Surrogate-model predictions for known or invented materials (not first-principles results):

1. amorphous 85.6Nb2O5–6.7Ta2O5–7.7TiO2 (mol%): ML-r2SCAN (remark: a learned potential made the glass) static relative permittivity 24.4
2. LaNi4Rh(10-10) in P-6m2: ML-RPBE H adsorption energy (RPBE) -0.70 eV
3. Br4Hf in P2/c: ML-r2SCAN and r2SCAN+rVV10 static dielectric constant ε0 6.10
4. PrTe2Tl in R-3m, at 300 K: ML-r2SCAN+rVV10 isotopically pure lattice thermal conductivity 1.23 W m-1 K-1